Estimates, from a fitted model

Columns: ML-estimated energy gap [eV]; ML-estimated Young's modulus [GPa]; ML-estimated Debye characteristic temperature [K]; ML-estimated static dielectric constant; ML-estimated ΔH_f [eV/atom]
LaAgSe2 1.74 63 215 18 -1.49
AgGa₀.₇In₀.₃GeS₄ 2.76 51 247 9 -0.58
Zn₄As₂Br₃ 2.25 45.1 204 11 -0.72
La₃AlS₆ 2.84 77 289 17 -2.21
NdGa₃S₆ 2.67 72 294 14 -1.33
Sr₁.₉₄Ba₀.₀₆SnS₃F₂ (#62) 2.61 66 285 13 -2.39
NaCaB₅O₉ 5.41 76 514 6.4 -2.78
SrEuClO₂ 2.90 93 298 12 -3.23
La₅Sb₂S₉Cl₃ (#57) 2.54 59 249 17 -1.90
AgGa0.8In0.2Se2 1.66 46.1 193 10 -0.50
Fe₃Al₀.₁B₀.₉O₆ 2.34 196 585 18 -1.95
ScBiO2.55S0.45 2.11 110 306 58 -2.40
Ba₂P₁.₆Sb₀.₄O₅ 3.44 73 306 10 -2.93
RbFe(WO₄)₂ 2.52 55 256 10 -2.12
CuLa₃S₇Tm 2.08 88 284 18 -2.13
BaGa4Sb2O12 4.04 147 422 12 -2.20